Estimates from a network trained on simulations for real and hypothetical materials:

[ML-r²SCAN] Ce3BeCrS7 (P63), T = 300 K: lattice thermal conductivity at a crystallite size of 100 nm = 1.59 W/mK
[ML-r²SCAN] YTi2Si2 (I4/mmm): first (lowest) plasmon energy = 16.3 eV
[ML-r²SCAN] Ta4NiP (P4/mcc): imaginary part of the interband dielectric function at 5 eV = 12.3
[ML-PBEsol+U] Pb6Ni5O15 (R32): maximum g_33 over all directions = 14 mV m/N
[ML-PBEsol+U] Mn2VO4 (I41/amd): wavenumber of the highest-lying longitudinal polar phonon = 736 cm⁻¹
[ML-r2SCAN+rVV10] Na4InGa3Te8 (Cc): average phonon frequency ⟨ω⟩ = 116 cm⁻¹
[ML-r²SCAN] ZnFe2Cl2F2 (C2/m): r²SCAN bandgap excluding SOC = 1.42 eV
[ML-r²SCAN] MgIn3Ga2 (C2/m): elastic modulus c44 = 12.2 GPa